Estimates for ideal, clean interfaces

According to ML-estimated r²SCAN+rVV10, B$_{13}$C$_{2}$ (01-12)/SnWO$_{4}$ (010) (remark: this method failed a lab check: work of separation) has a work of separation (WoS) of 2.34 J/m2.
According to ML-estimated r²SCAN+rVV10, TiH$_{2}$ (101)/Sr$_{3}$V$_{2}$O$_{8}$ (01-12) (remark: this method failed a lab check: work of separation) has a work of separation (WoS) of 0.88 J/m2.
According to ML-estimated r²SCAN+rVV10, P63/mmc Ta2AlC(0001) on Fm-3m Rb2Se(111) (remark: this method failed a lab check: work of separation) has a work of separation (WoS) of 0.44 J/m2.
According to ML-estimated r²SCAN+rVV10, Al$_{4}$C$_{3}$ (0001)/RbAlF$_{4}$ (100) has a work of separation (WoS) of 0.49 J/m2.